Surrogate-model predictions for materials that may not exist (not simulated directly):

ML-r2SCAN run on Sn4Y7Eu2 (R-3) finished: intraband plasma frequency = 1.15 eV
ML-r2SCAN with HSE06 band edges run on Nb4N5 on β-Ga2O3(100) (remark: this method failed a lab check) finished: Schottky barrier to the conduction band = 0.30 eV
ML-HSE06 run on NiSi2O5 (C2), (110) surface, from the bulk band edges finished: ionization potential (IP) = 8.40 eV
ML-r2SCAN+rVV10 run on TlAuI6 (P-1) finished: electron band mass = 0.69 m₀